crystal	space group	system	functional	E_surf [J/m2]
Nb5C4	C2/m, No. 12	(001) face	ML-GGA-PBEsol	2.5
Al4As2Se3	I41/amd, No. 141	(001) face	ML-r²SCAN	0.4
Sc2Co5	C2/m, No. 12	(20-3) face	ML-r²SCAN	2.1
Fe3SbO7	P-1	(-241) surface	ML-r²SCAN	1.0
Zr12O23	Cm	(001) surface	ML-r²SCAN	1.1
PdAu2	I4/mmm, No. 139	(103) face	ML-r²SCAN	1.2
ScSbN	P21/m, No. 11	(001) face	ML-r²SCAN	0.2
SrLa3Mn3AlSi4B12	P1, No. 1	(011) face	ML-r²SCAN	1.5
Ca4Ge3O10	Pbca, No. 61	(100) face	ML-r²SCAN	1.0
AcBr2	I4/mmm	(112) surface	ML-r2SCAN+rVV10	0.4
SnRuO3F	Cc, No. 9	(101) face	ML-r²SCAN	1.0
SrIrSiN	P4/nmm, No. 129	(102) face	ML-r²SCAN	1.2